Calculated results with some random noise added

{"formula": "o-HfO2", "sg": "#29", "case": "complex formed by a Ta-for-Hf substitution and a C-for-O substitution", "xc": "approximate HSE06", "remark": "the host may rearrange around C_O–Ta_Hf(+5); the host may rearrange around C_O(+4)", "binding energy (positive if they attract) (C_O(+4) + Ta_Hf(+1) → C_O–Ta_Hf(+5)) [eV]": -0.26}